Machine-learning estimates, not calculations

{"compound": "rhodium(111) on a β-W(111) substrate", "method": "ML-r²SCAN+rVV10", "work of separation [J m⁻²]": 5.8}
{"compound": "Im-3m Nb(100) on P6/mmm SrPd5(10-10)", "method": "ML-r²SCAN+rVV10", "work of separation [J m⁻²]": 5}